| Formula | Symmetry | Method | Plasma energy [eV] |
|---|---|---|---|
| Ba2Y3Si8Pd14Rh | P4/mmm | ML-r2SCAN meta-GGA | 3.34 |
| Nb4SnC2Te | P-6m2 | ML-r2SCAN meta-GGA | 4.67 |
| LuAl12In2NiRh2 | Fmm2 | ML-r2SCAN meta-GGA | 4.09 |
| RhAu2Zn | P4/mmm | ML-r2SCAN meta-GGA | 5.36 |
| Mn2Ir6B | Fm-3m | ML-r2SCAN meta-GGA | 4.24 |
| Th5Bi6Sb9Pt5 | P-3 | ML-r2SCAN meta-GGA | 1.90 |
| Mg3Zr12Ti | P1 | ML-r2SCAN meta-GGA | 1.84 |
| La2Al3BiPd | P2_1 | ML-r2SCAN meta-GGA | 1.85 |
| NbFe5 | Cmmm | ML-r2SCAN meta-GGA | 4.27 |
| Y3Ag4Cu4 | Immm | ML-r2SCAN meta-GGA | 4.39 |
| LaPd4As3 | P-6m2 | ML-r2SCAN meta-GGA | 3.92 |
| Zr2Ti3Fe3Cu2Au | Pc | ML-r2SCAN meta-GGA | 2.59 |